Calculated results with some random noise added

1. hexagonal gallium nitride, Sn-O pair (Sn_Ga–O_N): approximate hybrid DFT (HSE06) pair binding energy (energy cost of separating the pair) for (O_N–Sn_Ga)[0] from O_N[+] + Sn_Ga[+] + 2 e⁻ 0.81 eV
2. c-silicon, Li-In pair (Li_i–In_Si): approximate hybrid DFT (HSE06) pair binding energy (energy cost of separating the pair) for (In_Si–Li_i)[0] from In_Si[−] + Li_i[+] 0.28 eV
3. o-hafnium oxide (Pca2_1), H-Mg pair (H_i–Mg_Hf): approximate hybrid DFT (HSE06) (remark: the host may rearrange around Mg_Hf–H_i(+1); the host may rearrange around Mg_Hf(0)) pair binding energy (energy cost of separating the pair) for (Mg_Hf–H_i)[+] from Mg_Hf[0] + H_i[+] 0.39 eV
4. wurtzite ZnO (P63mc), Na on Zn's site next to interstitial Zn: approximate hybrid DFT (HSE06) (remark: Na_Zn–Zn_i(+1) has rearranged away from the named sites; a level of Na_Zn may be missing) pair binding energy (energy cost of separating the pair) for neutral defects 4.94 eV